Surrogate-model predictions

{"formula": "P63/mmc Nb2AlC(0001) on P4/mmm BaNb4O6(100)", "xc": "surrogate r2SCAN+rVV10", "work of separation [J/m²]": 3.6}
{"formula": "cubic LaSb(100)/orthorhombic GaO₂H(100) interface", "xc": "surrogate r2SCAN+rVV10", "remark": "this method failed a lab check: work of separation", "work of separation [J/m²]": 0.86}